Estimates, from a fitted model

ML-estimated atomic volume [Å³]:
Cs5Se3 = 42.9
HgS4Sc2 = 21.9
La6RbSe7 = 28.7
Tl3NaPb2F8 [P-3m1] = 18.53
Ca2La2NiO12Te2 [R-3, no. 148] = 12.84
AsCuHO5Sr = 12.24
Br4C4Mo2O12Re = 17.84
Ru0.9Os0.1 = 13.65
PdSnTa = 17.73
KSbTe3Zn = 33.6
K4SnS4 = 30.4
Ca3(LuO3)2 = 14.10
Cu3Li17Sn6 = 17.05
CsNa5H4BrN4O5 = 14.77
As4Pd6Sr = 17.17
Ti19Al3Cr2Sb2O19 = 11.89